Ca5 O12 V3 (P2$_1$2$_1$2$_1$) / ML-r²SCAN / Frohlich constant for electrons 8.2
Mg1 O4 Y2 (P2$_1$/c) / ML-r²SCAN / Frohlich constant for electrons 2.37
C13H9Cl2N5O2S (P-1) / ML-r2SCAN+rVV10 and r2SCAN / Frohlich constant for electrons 4.4
Bi2 Br1 Ho1 O4 (P4/mmm) / ML-r²SCAN / Frohlich constant for electrons 1.37
Li7 O6 Sb1 (R3) / ML-r²SCAN / Frohlich constant for electrons 2.34
Hf5 Mg2 N8 (Pbca) / ML-r²SCAN / Frohlich constant for electrons 1.01
BaSr3Ge2 (Pmc21) / ML-r²SCAN / Frohlich constant for electrons 0.51
Li1 Na1 Sc2 Te4 (R-3m) / ML-r2SCAN+rVV10 and r2SCAN / Frohlich constant for electrons 1.24